{"formula": "Nb5Al22", "sg": "Fdd2", "case": "neutral Al vacancy, Al-rich", "xc": "ML-DFT-r2SCAN", "change in net magnetic moment [μ_B]": 0.00}
{"formula": "P3N5", "sg": "No. 15", "case": "neutral phosphorus-site vacancy, under phosphorus-rich conditions", "xc": "ML-DFT-r2SCAN", "change in net magnetic moment [μ_B]": 1.05}
{"formula": "Na3TaO4", "sg": "C2/c", "case": "neutral Na vacancy, Na-rich", "xc": "ML-DFT-r2SCAN", "change in net magnetic moment [μ_B]": 0.99}
{"formula": "PbPuV2O8", "sg": "No. 12", "case": "neutral oxygen-site vacancy, under oxygen-rich conditions", "xc": "ML-DFT-r2SCAN", "change in net magnetic moment [μ_B]": 1.87}
{"formula": "TiMn2O4", "sg": "No. 227", "case": "neutral oxygen-site vacancy, under oxygen-rich conditions", "xc": "ML-r2SCAN+U", "change in net magnetic moment [μ_B]": 0.01}
{"formula": "Ra2MgUO6", "sg": "No. 225", "case": "neutral uranium-site vacancy, under uranium-rich conditions", "xc": "ML-DFT-r2SCAN", "change in net magnetic moment [μ_B]": 0.41}
{"formula": "HgSiS3", "sg": "P21/c", "case": "neutral Hg vacancy, Hg-rich", "xc": "ML-r2SCAN+rVV10", "change in net magnetic moment [μ_B]": 0.01}
{"formula": "Na8TaNb7O24", "sg": "No. 146", "case": "neutral sodium-site vacancy, under sodium-rich conditions", "xc": "ML-DFT-r2SCAN", "change in net magnetic moment [μ_B]": 0.99}